# Output of a DFT surrogate for possibly hypothetical materials

Tl impurity in Mo at T = 600 K by ML-r2SCAN meta-GGA -> free energy of solute segregation to grain boundaries -1.36 eV
HfCu2 (Fd-3m, no. 227) by ML-r2SCAN meta-GGA (remark: without LO-TO splitting) -> maximum zone-center phonon frequency (no LO-TO splitting) 274 cm-1
a-ZrO2–Ta2O5 (92.5 mol% ZrO2, 7.5 mol% Ta2O5) by ML-r²SCAN with HSE06's shift (remark: a learned potential made the glass; this method failed a lab check) -> predicted optical band gap (Tauc) 4.93 eV
I4/mmm Y2BiO2(103) on P41212 SiO2(001) by ML-r²SCAN+rVV10 with HSE06 band edges (remark: this method failed a lab check) -> barrier height ΦBn 2.73 eV
tungsten(100)/1L-GaSe junction by ML-r²SCAN+rVV10 with HSE06 band edges (remark: this method failed a lab check) -> barrier height ΦBn 1.70 eV
Hf8Sc7Fe3O31 (Pmmm, no. 47), (210) surface by ML-r2SCAN meta-GGA -> ionisation energy 6.11 eV
LaGe5 (Immm, no. 71), (010) surface by an ML model of the study of adsorption in HSE06 (starting from r²SCAN's structures) -> DFT-HSE06 adsorption energy of atomic hydrogen 0.01 eV
FePtAl2 (Fm-3m), (110) surface by ML-r2SCAN meta-GGA -> surface energy 1.66 J/m²
AcAu4Zn6 (P-6m2, no. 187) by ML-r2SCAN meta-GGA -> ΔHf -0.40 eV atom⁻¹
amorphous Ti0.9Ta0.1O2.05 on a 1L-WS2 substrate by ML-r²SCAN with hybrid band edges (remark: a learned potential made the glass; this method failed a lab check) -> ΔEc (barrier for electrons) 0.04 eV
NaErS2(10-14) covered by lithium sulfide (110) by ML-r²SCAN+rVV10 with HSE06 band edges (remark: 4f levels left out) -> ΔEv (Li2S relative to NaErS2) -0.17 eV
film of AuCu on aluminum nitride (000-1) by ML-r2SCAN meta-GGA -> γ_int 1.83 J/m²